Predictions of a model fitted to DFT for known or invented materials.

LaCu2(10-10) on top of Ag3PSe4(010) | ML-r2SCAN+rVV10 with HSE06 band edges (remark: this method failed a lab check) | electron Schottky barrier 0.52 eV
Sc8Rh5Ir (space group No. 82) | ML-r2SCAN | Drude plasma energy ħΩ_p 2.59 eV
CsInWO4Cl2 (space group No. 12) | ML-HSE06 | ΔHf -1.96 eV atom⁻¹
Ag4CdP12 (space group No. 60), (001)-oriented surface, from the bulk band edges | ML-r2SCAN+rVV10 | ionisation energy 4.94 eV
SrSnO3(010)/cubic CdS(100) heterojunction, fit 2 | ML-r2SCAN+rVV10 with HSE06 band edges | ΔEv (SrSnO3 relative to CdS) -0.76 eV
SmBiS3 (space group No. 62) | ML-r2SCAN | ε_elec from r2SCAN 9.1
WSi2 on F-terminated diamond(110) | ML-r2SCAN | energy per unit interface area -2.50 J/m²
Zr2WMn3 (space group No. 166), (01-12)-oriented surface | ML-r2SCAN | E_surf 2.36 J/m²